Learned estimates of DFT results:

We ran ML-r²SCAN on Al2Zn3Cr4Ge3 (space group Cm) and found that its Θ_D is 411 K.